Rough figures, taken from calculations and perturbed at random.

Modelling Ga on Al's site next to La on Al's site in α-Al2O3 (R-3c) with approximate HSE06 hybrid DFT, one finds that the complex binding energy for neutral pair from neutral constituents (positive = bound) is -0.18 eV.
[approximate HSE06 hybrid DFT] The complex binding energy for neutral pair from neutral constituents (positive = bound) for the (Vac<sub>Ge</sub>–Al<sub>Ge</sub>) defect complex in Ge (remark: Al_Ge–v_Ge(-2) may not be converged) is about 0.89 eV.
For the complex binding energy for neutral pair from neutral constituents (positive = bound) for the (B<sub>Mg</sub>–Al<sub>Mg</sub>) defect complex in MgO (magnesium oxide) (remark: Al_Mg–B_Mg can rearrange into a lower defect), the approximate HSE06 hybrid DFT value is 1.4 eV.
The approximate HSE06 hybrid DFT data give the complex binding energy for neutral pair from neutral constituents (positive = bound) for the (Sn<sub>Zn</sub>–F<sub>O</sub>) defect complex in ZnO (zinc oxide) as about 1.37 eV.
The short answer is that the approximate HSE06 hybrid DFT complex binding energy for neutral pair from neutral constituents (positive = bound) for the (Al<sub>Sn</sub>–Al<sub>Sn</sub>) defect complex in rutile SnO<sub>2</sub> is 0.53 eV.
Result for the (H<sub>i</sub>–Vac<sub>Zn</sub>) defect complex in zincblende ZnS (F-43m, #216), approximate HSE06 hybrid DFT level, complex binding energy for neutral pair from neutral constituents (positive = bound): about 3.45 eV.
Q: What is the approximate HSE06 hybrid DFT complex binding energy for neutral pair from neutral constituents (positive = bound) for the (S<sub>N</sub>–As<sub>N</sub>) defect complex in GaN (gallium nitride)? A: 0.10 eV.
Within approximate HSE06 hybrid DFT, the complex binding energy for neutral pair from neutral constituents (positive = bound) for O on As's site next to a vacancy of As in zinc-blende AlAs (F-43m) (remark: the host may rearrange around O_As–v_As(0); O_As–v_As can rearrange into a lower defect) comes to 1.0 eV.
The short answer is that the approximate HSE06 hybrid DFT complex binding energy for neutral pair from neutral constituents (positive = bound) for the (Si<sub>Ga</sub>–Mn<sub>Ga</sub>) defect complex in GaN (gallium nitride) is about 2.17 eV.
With exchange and correlation described by approximate HSE06 hybrid DFT, the complex binding energy for neutral pair from neutral constituents (positive = bound) for the (H<sub>i</sub>–Ti<sub>Mo</sub>) defect complex in molybdenite (MoS<sub>2</sub>) (P6<sub>3</sub>/mmc, #194) is 1.84 eV.
With the approximate HSE06 hybrid DFT functional, the complex binding energy for neutral pair from neutral constituents (positive = bound) for the (Vac<sub>O</sub>–Li<sub>Ga</sub>) defect complex in beta-Ga<sub>2</sub>O<sub>3</sub> (C2/m, #12) works out to about 5.0 eV.
With exchange and correlation described by approximate HSE06 hybrid DFT, the complex binding energy for neutral pair from neutral constituents (positive = bound) for Si on In's site next to Zn on In's site in bixbyite In2O3 (Ia-3) is 2.05 eV.
Q: What is the approximate HSE06 hybrid DFT complex binding energy for neutral pair from neutral constituents (positive = bound) for N on O's site next to interstitial Cu in monoclinic HfO2 (P21/c)? A: about 3.9 eV.
